Estimated by a model fitted to DFT

N migration by the vacancy mechanism in SiC (space group F-43m) (3C, on C's site, paired with a vacancy of C, charge +3) was studied in ML-predicted r²SCAN, where its migration barrier equals 5.14 eV.

Within surrogate HSE, Mg on C's site next to interstitial N in C (space group Fd-3m) is found to have a binding energy of the complex for (Mg_C-Nᵢ)× formed from Mg_C× + Nᵢ× (positive = bound) of 4.26 eV.